Values estimated by a neural network for real and hypothetical materials (not simulated directly):

Calculations on the (10-10) surface of Sn4RuCu (P-62m) with ML-DFT-r2SCAN yield a surface formation energy of 0.76 J m-2. Calculations on the (10-14) facet of B1 O3 Rh1 (R-3c) with ML-DFT-r2SCAN yield a surface formation energy of 1.47 J m-2. With ML-DFT-r2SCAN, we obtain for the (001) facet of Co1 Ge16 Ni47 (I4/mmm) a surface formation energy of 2.10 J m-2. With ML-DFT-r2SCAN, we obtain for the (11-20) facet of Al1 Fe3 Mg2 O8 (R-3) a surface formation energy of 1.50 J m-2. Calculations on the (10-10) facet of Co1 Nb1 Ru2 (P-3m1) with ML-DFT-r2SCAN yield a surface formation energy of 2.51 J m-2. With ML-DFT-r2SCAN, we obtain for the (001) facet of Nb1 O5 Zr1 (P2/c) a surface formation energy of 0.69 J m-2. Calculations on the (110) surface of LaN (Fm-3m) with ML-DFT-r2SCAN yield a surface formation energy of 0.96 J m-2. With ML-DFT-r2SCAN, we obtain for the (001) surface of Li10Al2Pt3O15 (P1) a surface formation energy of 0.90 J m-2. With ML-DFT-r2SCAN, we obtain for the (231) facet of Ca1 Mg7 N32 P16 (Ima2) a surface formation energy of 1.83 J m-2. With ML-DFT-r2SCAN, we obtain for the (101) facet of Mg1 Pd2 Sc1 (P4/mmm) a surface formation energy of 1.41 J m-2. With ML-DFT-r2SCAN, we obtain for the (10-11) facet of Cu1 Ga1 Rh2 (P63/mmc) a surface formation energy of 1.86 J m-2. With ML-DFT-r2SCAN, we obtain for the (001) facet of Ge2 Ni2 Y1 (P4/nmm) a surface formation energy of 1.70 J m-2. Calculations on the (11-1) facet of Ge7 O16 Ti1 (P2) with ML-DFT-r2SCAN yield a surface formation energy of 1.02 J m-2. With ML-DFT-r2SCAN, we obtain for the (0001) facet of Nb4 Rh1 (R-3m) a surface formation energy of 2.49 J m-2. Calculations on the (100) facet of Ga1 In1 Rb2 S5 Zn1 (P2/c) with ML-r2SCAN+rVV10 yield a surface formation energy of 0.34 J m-2. With ML-r2SCAN+rVV10, we obtain for the (01-15) surface of Lu2HfO4S (R-3m) a surface formation energy of 1.21 J m-2. With ML-DFT-r2SCAN, we obtain for the (10-13) facet of C1 Fe1 Mn1 (P63/mmc) a surface formation energy of 1.91 J m-2. Calculations on the (103) facet of Ni1 Pd4 Sc5 (P4/mmm) with ML-DFT-r2SCAN yield a surface formation energy of 1.39 J m-2. Calculations on the (110) surface of Mn2CoAl3 (P4/mmm) with ML-DFT-r2SCAN yield a surface formation energy of 1.90 J m-2. With ML-DFT-r2SCAN, we obtain for the (21-30) facet of Cs1 K2 O1 Zr2 (P-6m2) a surface formation energy of 0.16 J m-2. With ML-DFT-r2SCAN, we obtain for the (103) facet of C2 Eu3 Sn4 Y3 (I4cm) a surface formation energy of 0.95 J m-2. Calculations on the (321) facet of Nb1 Pd7 Pt7 (I-43m) with ML-DFT-PBEsol yield a surface formation energy of 1.99 J m-2. Calculations on the (100) facet of Co5 Sc12 Zn1 (Immm) with ML-DFT-r2SCAN yield a surface formation energy of 1.39 J m-2. Calculations on the (1-11) facet of O3 Sb16 Se21 (P-1) with ML-r2SCAN+rVV10 yield a surface formation energy of 0.28 J m-2.